{"compound": "monoclinic Pd2TiHfGe2", "space_group": "Pm", "method": "ML-r²SCAN", "hole effective mass [m₀]": 0.86}